Cu6TaNbSe8 in F-43m, no. 216, substitutional ruthenium impurity at the niobium site (Ru_Nb) by ML-r²SCAN with HSE06 band edges (remark: further charges may be stable) => trap level Et − Ev (+1/0) 0.74 eV
ordered In0.5Ga0.5P in I-42d, no. 122, substitutional iron impurity at the gallium site (Fe_Ga) by ML-r²SCAN with HSE06 band edges (remark: further charges may be stable) => trap level Et − Ev (+1/0) 0.01 eV
YNiTeSe in P21/c, no. 14, selenium vacancy defect (Vac_Se) by ML-DD-RSH-CAM (remark: further charges may be stable) => trap level Et − Ev (+1/0) 0.50 eV
2H-AgAlO2, substitutional rubidium impurity at the oxygen site (Rb_O) by ML-DD-RSH-CAM (remark: further charges may be stable) => trap level Et − Ev (+1/0) 2.64 eV
RbAg3Te2 in P-1, F on Te's site by ML-DD-RSH-CAM (remark: further charges may be stable) => trap level Et − Ev (+1/0) 0.88 eV
KBiO2 in R-3m, no. 166, interstitial oxygen (O_i) by ML-HSE06 (remark: further charges may be stable) => trap level Et − Ev (+1/0) 0.34 eV
Cu6SnWS8 in F-43m, Sn on Cu's site by ML-DD-RSH-CAM (remark: further charges may be stable) => trap level Et − Ev (+1/0) 1.97 eV
MgS in P63mc, no. 186, interstitial magnesium (Mg_i) by ML-HSE06 (remark: further charges may be stable) => trap level Et − Ev (+1/0) 4.00 eV
olivine-type Mg2GeSe4, selenium-on-germanium antisite defect (Se_Ge) by ML-HSE06 (remark: further charges may be stable) => trap level Et − Ev (+1/0) 0.71 eV
ordered Cd0.25Zn0.75Se in P-4m2, no. 115, substitutional holmium impurity at the cadmium site (Ho_Cd) by ML-r²SCAN+rVV10 with HSE06 band edges (remark: further charges may be stable; 4f levels left out) => trap level Et − Ev (+1/0) 2.08 eV
Na6Zr2SiN5Cl3 in Cc, Cl on N's site by ML-r²SCAN with HSE06 band edges (remark: further charges may be stable) => trap level Et − Ev (+1/0) 2.78 eV
Ba2AcTaO6 in P21/c, no. 14, oxygen vacancy defect (Vac_O) by ML-HSE06 (remark: further charges may be stable) => trap level Et − Ev (+1/0) 4.40 eV
P-phase Cu2MoS4, substitutional bromine impurity at the sulfur site (Br_S) by ML-HSE06 (remark: further charges may be stable) => trap level Et − Ev (+1/0) 0.93 eV
GaP in F-43m, P on Ga's site by ML-DD-RSH-CAM (remark: further charges may be stable) => trap level Et − Ev (+1/0) 1.37 eV
Sr3In2P4 in C2/c, In on Sr's site by ML-HSE06 (remark: further charges may be stable) => trap level Et − Ev (+1/0) 0.76 eV
Y2Se3 in P21/c, no. 14, substitutional zirconium impurity at the yttrium site (Zr_Y) by ML-DD-RSH-CAM (remark: further charges may be stable) => trap level Et − Ev (+1/0) 1.87 eV